Q: What does ML-DFT-r2SCAN give for Hf4Mn3Ni3V10 (Amm2, orthorhombic)?
A: The Poisson's ratio σ is 0.284.

Q: What does ML-DFT-r2SCAN give for Ca2Nb3O17Ta2V (C2/m, monoclinic)?
A: The Poisson's ratio σ is 0.292.